Estimates for ideal, clean interfaces

estimated r2SCAN+rVV10 run on MoP(10-10) on Ti2GaC(10-10) finished: work of separation = 2.21 J/m^2
estimated r2SCAN+rVV10 run on SiO2(001) (I-42d) on K2PdCl4(001) finished: work of separation = 0.65 J/m^2